Estimates from a network trained on simulations for real and hypothetical materials.

ML-r2SCAN run on intermetallic MgAu4Ga4 (I4/mmm, #139) finished: absorption of a small sphere in water (700 to 1350 nm) = 2.19 μm²/μm³
ML-r2SCAN run on MoPd9In2 (P4/mmm) finished: absorption of a small sphere in water (700 to 1350 nm) = 2.87 μm²/μm³
ML-r2SCAN run on Zr5CN4 (I4/m) finished: absorption of a small sphere in water (700 to 1350 nm) = 1.44 μm²/μm³
ML-r2SCAN run on intermetallic Nb8Ru5Pt3Rh6 (Pmmm, #47) finished: absorption of a small sphere in water (700 to 1350 nm) = 3.01 μm²/μm³
ML-r2SCAN run on intermetallic Mg2CaIr (F-43m, #216) finished: absorption of a small sphere in water (700 to 1350 nm) = 7.28 μm²/μm³
ML-r2SCAN run on intermetallic In2ZnAuTi4 (Amm2, #38) finished: absorption of a small sphere in water (700 to 1350 nm) = 4.77 μm²/μm³
ML-r2SCAN run on intermetallic Pd2Cu5Ag (I4/mmm, #139) finished: absorption of a small sphere in water (700 to 1350 nm) = 4.38 μm²/μm³
ML-r2SCAN run on Ce5TiC6 (cerium titanium carbide) (C2/m, #12) finished: absorption of a small sphere in water (700 to 1350 nm) = 5.87 μm²/μm³